# Machine-learning estimates for known or invented materials (not calculations)

Calculations on a (100) slab of C4H9CuNO3 in Pbcm (from the bulk band edges) with ML-HSE06 yield an ionization potential (IP) of 6.3 eV.

Calculations on a (010) slab of Sr5In4Te4Se7 in Imm2 (from the bulk band edges) with ML-r2SCAN+rVV10 yield an ionization potential (IP) of 5.6 eV.